Rough figures, taken from calculations and perturbed at random.

The approximate hybrid DFT (HSE06) functional places the migration barrier (in all three dimensions) for La_i diffusion in silicon (Fd-3m, #227, diamond-cubic, charge state +3) (remark: At the highest saddle the closed shell isn't the lowest electronic state; If the spin changes on the way, to 2 unpaired electrons, the barrier in r2SCAN could be as low as 0.94 eV; If the spin changes on the way, to 2 unpaired electrons, the barrier in HSE06 could be as low as 1.17 eV) at about 1.74 eV.
Modelling Ti-vacancy-assisted migration of Ti-site Sn in titanium carbide (Fm-3m, #225, rock-salt) (remark: The search reached its limit of time before it had tried every likely hop, so a lower path is likelier than usual; In r2SCAN the search met a form with two or more host atoms on other elements' sites, 4.6 eV under the path's top; The C atoms round a vacancy of Ti can bond to each other in many ways, of which a search meets only some) with approximate DFT (r2SCAN), one finds that the migration barrier (in all three dimensions) is 5.65 eV.
Based on approximate hybrid DFT (HSE06), the migration barrier (in all three dimensions) for Sn_i diffusion in zinc selenide (F-43m, #216, zinc-blende, charge state 0) is estimated at 0.8 eV.
This section concerns As_i diffusion in silicon carbide (P6_3mc, #186, 4H, charge state +1, unpaired electrons: 2) (remark: If the spin changes on the way, to 0 unpaired electrons, the barrier in HSE06 could be as low as 3.06 eV), whose migration barrier (within the (0 0 1) plane) in approximate hybrid DFT (HSE06) is about 2.6 eV.
For a system consisting of Ni_i diffusion in hafnium oxide (P2_1/c, #14, monoclinic, charge state 0), the approximate hybrid DFT (HSE06) migration barrier (within the (1 0 0) plane) is about 2.36 eV.
The approximate hybrid DFT (HSE06) number for the migration barrier (along [0 1 0]) of Ag migration by the interstitial mechanism in Ga2O3 (C2/m, β-phase, charge +1) is 0.44 eV.
If you need the migration barrier (along [0 0 1]) for Zr_i diffusion in alumina (R-3c, #167, corundum, charge state +2), approximate DFT (r2SCAN) gives 3.43 eV.
For O-vacancy-assisted migration of O-site Cl in alumina (C2/m, #12, θ-phase, charge state +1) (remark: At the highest saddle the closed shell isn't the lowest electronic state), approximate DFT (r2SCAN) gives the migration barrier (along [0 1 0]) as 4.1 eV.
When Cl_i diffusion in titanium dioxide (I4_1/amd, #141, anatase, charge state +1) is treated with approximate DFT (r2SCAN), the migration barrier (within the (0 0 1) plane) is 1.10 eV.
Estimated migration barrier (in all three dimensions) for As_i diffusion in alumina (R-3c, #167, corundum, charge state +5) (remark: r2SCAN's barrier changed by +0.56 eV from the smaller supercell to the larger, so it may not be converged in the cell's size) (approximate hybrid DFT (HSE06)): about 4.0 eV.
Density functional theory with approximate DFT (r2SCAN) puts the migration barrier (within the (0 0 1) plane) for La-vacancy-assisted migration of La-site Zr in lanthanum oxide (P-3m1, #164, hexagonal, charge state -2) at about 1.8 eV.
Note that the approximate DFT (r2SCAN) migration barrier (in all three dimensions) for C migration by the interstitial mechanism in MgO (Fm-3m, rock-salt, charge 0, unpaired electrons: 2) is 3.2 eV.
In approximate hybrid DFT (HSE06), the migration barrier (in all three dimensions) associated with F_i diffusion in zirconia (P4_2/nmc, #137, tetragonal, charge state -1) (remark: With this defect the whole of the smaller supercell can distort from the tetragonal structure, and fall in r2SCAN by 0.4 eV) is about 0.7 eV.
The value we adopt for the approximate hybrid DFT (HSE06) migration barrier (along [1 -1 0]) of Ru_i diffusion in tin dioxide (P4_2/mnm, #136, rutile, charge state +3, unpaired electrons: 1) (remark: r2SCAN's barrier changed by -0.32 eV from the smaller supercell to the larger, so it may not be converged in the cell's size; If the spin changes on the way, to 3 unpaired electrons, the barrier in r2SCAN could be as low as 1.95 eV; If the spin changes on the way, to 3 unpaired electrons, the barrier in HSE06 could be as low as 2.03 eV) is about 1.80 eV.
Question: For Te-vacancy-assisted migration of Te-site P in zinc telluride (F-43m, #216, zinc-blende, charge state -1), what is the migration barrier (in all three dimensions) in approximate hybrid DFT (HSE06)? Answer: 3.0 eV.
